At the ML-r2SCAN+rVV10 level, the (001) surface of SeTe (Fddd) shows a tensile surface stress averaged over directions of 0.09 N/m.